Q: What does ML-r2SCAN give for Bi-Co-Hf metallic glass (37 at.% Co and 9 at.% Hf, balance Bi) (remark: a learned potential made the glass)?
A: The formation energy is 0.2 eV/atom.

Task: estimate the ML-r²SCAN+rVV10 result for amorphous Ta50W24Zr23In3 oxide (remark: a learned potential made the glass).
Answer: Young's modulus 74 GPa

Task: estimate the ML-r²SCAN+rVV10 result for amorphous silicon aluminum yttrium oxide (Al/(Si+Al+Y) = 0.21, Y/(Si+Al+Y) = 0.14) (remark: a learned potential made the glass).
Answer: formation energy -3.1 eV/atom

Q: What does ML-PBEsol give for SnAl₂Be (space group Fm-3m)?
A: The predicted band gap is 0.0 eV.

Task: estimate the ML-r2SCAN result for the 4H-SiC(000-1)–RhGe interface.
Answer: interface energy 1.4 J/m²

Q: What does ML-G0W0 with spin-orbit coupling give for Be₃Cd₉GeTe₁₂S₄ (space group P-43m)?
A: The predicted band gap is 0.9 eV.

Task: estimate the ML-HSE06 result for amorphous As43Sb16Se41 (remark: a learned potential made the glass).
Answer: predicted gap without tail states 1.8 eV

Q: What does ML-HSE06 + SOC give for InP/In0.4375Al0.375Ga0.1875As0.75Sb0.25 on InP(001) (remark: this method failed a lab check)?
A: The hole barrier from the first layer into the second is -0.6 eV.